Surrogate-model predictions

crystal	symmetry	case	method	result
Ge	Fd-3m	interstitial Y carrying total charge +1, diamond-cubic	ML-estimated r2SCAN	rate-limiting migration barrier 1.47 eV
YOF	R-3m	Br_i(+1), rhombohedral	ML-r2SCAN	activation energy for migration 1.13 eV